Throughout this document, values are a machine-learned model's estimates of what the named functional would produce, not calculations or measurements. Some random noise has been added.

System: the 1NN complex of an interstitial Na atom with Al occupying one Si site in SiGe (remark: all defects neutral); functional: ML-estimated HSE06; pairwise binding energy: 1.68 eV.
The ML-estimated HSE06 functional places the interstitial binding energy (relative to the existing neutral cluster and a distant neutral interstitial, positive if bound) for the defect in Si (Fd-3m) made by adding an interstitial vanadium atom to a monovacancy with two Sn substituted in its first shell at about 2.01 eV.
The predicted cluster binding energy (isolated neutral vacancy and dopants minus the neutral cluster) for the vacancy-centred Zn3SeV cluster in Si (Fd-3m), using ML-estimated HSE06, is 8.1 eV.
The ML-estimated HSE06 stepwise interstitial binding energy for a single B interstitial held at the vacancy-dopant cluster InV in Ge (remark: all defects neutral) is 4.8 eV.
Modelling the Ni-on-Ge substitution and the Cr_Si substitutional defect side by side in SiGe, ordered as zinc blende (the real alloy is random) with ML-estimated HSE06, one finds that the binding energy (drop in energy from two distant neutral defects to one neutral pair) is 0.9 eV.
The value we adopt for the ML-estimated HSE06 defect-pair binding energy of Sr substituting for Si and a single Sc atom replacing Si on neighbouring sites in silicon (remark: all defects neutral) is 2.84 eV.
The stepwise interstitial binding energy for Si (Fd-3m) containing a single H interstitial attached to the ZnV cluster (remark: all defects neutral), according to ML-estimated HSE06, is about 2.9 eV.
For the dopant-decorated vacancy Be2V in Si after capturing Hf at an interstitial site, we find the ML-estimated HSE06 incremental binding energy (separate cluster and interstitial minus the combined complex, all neutral) to be 3.20 eV.
If you need the trap binding energy (last interstitial only, all species neutral, positive if trapped) for Pd at an interstitial site attached to a cluster of one Ga substituted next to a vacancy in silicon, ML-estimated HSE06 gives about 3.8 eV.
For a system consisting of the C2ZnV cluster in germanium, the ML-estimated HSE06 total binding energy (neutral cluster relative to all its separate neutral parts, positive if bound) is about 1.0 eV.
Result for the nearest-neighbour configuration of the B_i defect and a substitutional Pd atom in germanium (remark: all defects neutral), ML-estimated HSE06 level, defect-pair binding energy: 2.81 eV.
Entry for the nearest-neighbour configuration of one Mn atom in place of a host Si atom and Fe at a site normally held by Ge in SiGe: ML-estimated HSE06 pair dissociation energy (energy needed to split the neutral pair into isolated neutral defects) = 1.92 eV.
Entry for the Al interstitial attached to the vacancy-centred SV cluster in germanium: ML-estimated HSE06 trapping energy (energy released when the neutral cluster binds one more neutral interstitial) = 4.40 eV.
Note that the ML-estimated HSE06 total binding energy (fully separated minus clustered, neutral charge states throughout) for a cluster of one As and two In substituted next to a vacancy in silicon is 5.3 eV.
In ML-estimated HSE06, the pairing energy (isolated neutral defects minus neutral pair, positive if bound) associated with a defect pair in SiGe (F-43m) with Ca occupying one Si site next to Mg at a site normally held by Si is about 0.65 eV.
